Approximate values from a learned model for real and hypothetical materials (not first-principles results).

ScAuGe (No. 186) by ML-r²SCAN → phonon free energy F$_{ph}$(200 K) 0.0 meV per atom
ZrGa$_{2}$ (No. 191) by ML-r²SCAN → phonon free energy F$_{ph}$(200 K) 7.5 meV per atom
Ag2CuPS4 (I-4) by ML-r2SCAN+rVV10 → phonon free energy F$_{ph}$(200 K) 11.0 meV per atom
Mn$_{4}$AlSi$_{6}$ (No. 65) by ML-r²SCAN → phonon free energy F$_{ph}$(200 K) 46.5 meV per atom
CrTi$_{2}$Te$_{6}$ (No. 12) by ML-r2SCAN+rVV10 → phonon free energy F$_{ph}$(200 K) -7.1 meV per atom
Al$_{3}$Cu$_{23}$Ge (No. 174) by ML-r²SCAN → phonon free energy F$_{ph}$(200 K) 12.2 meV per atom
NbInGaB$_{3}$O$_{10}$ (No. 15) by ML-r²SCAN → phonon free energy F$_{ph}$(200 K) 92.8 meV per atom
Ba$_{2}$OSe (No. 36) by ML-r²SCAN → phonon free energy F$_{ph}$(200 K) -8.1 meV per atom
BaAl(GaO$_{3}$)F$_{2}$ (No. 190) by ML-r²SCAN → phonon free energy F$_{ph}$(200 K) 53.1 meV per atom
NiRh$_{2}$ (No. 227) by ML-r²SCAN → phonon free energy F$_{ph}$(200 K) 13.2 meV per atom
SrMg$_{2}$As$_{2}$ (No. 164) by ML-r²SCAN → phonon free energy F$_{ph}$(200 K) 11.1 meV per atom
NiSc$_{2}$O$_{4}$ (No. 91) by ML-r2SCAN+U → phonon free energy F$_{ph}$(200 K) 60.0 meV per atom
CdIrTeO$_{6}$ (No. 163) by ML-r²SCAN → phonon free energy F$_{ph}$(200 K) 56.9 meV per atom
KSc$_{5}$Te$_{8}$ (No. 12) by ML-r²SCAN → phonon free energy F$_{ph}$(200 K) -10.6 meV per atom
MgFe$_{2}$Mo$_{3}$O$_{10}$ (No. 12) by ML-r2SCAN+U → phonon free energy F$_{ph}$(200 K) 60.5 meV per atom
Ba$_{12}$Be$_{2}$Bi$_{6}$P$_{2}$Se$_{9}$ (No. 143) by ML-r2SCAN+rVV10 → phonon free energy F$_{ph}$(200 K) -16.6 meV per atom